ML-r2SCAN meta-GGA gives a neutral Te vacancy in Ti5Si2Te [I4/mcm] (Te-rich) a formation energy of 4.16 eV.

ML-r2SCANh gives a neutral N vacancy in MgTiN2 [Pna21] (N-rich) a formation energy of 4.42 eV.

ML-r2SCAN meta-GGA predicts that v_Ga^{0} in tetragonal RhIrGa intermetallic [P4/nmm, tetragonal] (Ga-rich) has a formation energy of 2.61 eV.

ML-r2SCAN meta-GGA predicts that v_O^{0} in cubic SrIn2O4 (strontium indium oxide) [Fd-3m, cubic] (O-rich) has a formation energy of 4.56 eV.

ML-r2SCAN meta-GGA gives v_Cu^{0} in hexagonal Zr3Cu4Ge2 (zirconium copper germanide) [P-62m, hexagonal] (Cu-rich) a formation energy of 1.23 eV.

ML-r2SCAN meta-GGA predicts that a neutral Sb vacancy in NaMo6Sb2 [I4/mmm] (Sb-rich) has a formation energy of 2.83 eV.

ML-r2SCAN+rVV10 predicts that v_O^{0} in trigonal ZrW2O8 (zirconium tungsten oxide) [P-3m1, trigonal] (O-rich) has a formation energy of 5.10 eV.

ML-r2SCAN meta-GGA gives a neutral Ba vacancy in BaFeRuSi2 [I-4m2] (Ba-rich) a formation energy of 3.46 eV.

ML-r2SCAN meta-GGA predicts that a neutral N vacancy in CsHf2Zr2N5 [R-3m] (N-rich) has a formation energy of 3.85 eV.

ML-r2SCAN meta-GGA gives v_Pt^{0} in orthorhombic Pt5In3 intermetallic [Cmmm, orthorhombic] (Pt-rich) a formation energy of 0.47 eV.

ML-r2SCAN meta-GGA gives v_Cu^{0} in trigonal Ti3GePtCuInSnSb [P3m1, trigonal] (Cu-rich) a formation energy of 1.08 eV.

ML-r2SCAN meta-GGA gives v_Zr^{0} in triclinic La3Zr3Zn4Ga4Cu8 [P1, triclinic] (Zr-rich) a formation energy of 2.38 eV.